Calculated results with some random noise added

wurtzite gallium nitride (P6_3mc, hexagonal), vacant nitrogen site adjacent to a tin dopant on a gallium site
functional: approximate HSE06
binding energy Eb ((Sn_{Ga}–Va_{N})⁰ from Sn_{Ga}⁺ + Va_{N}⁻, energy cost of separating the pair): 1.46 eV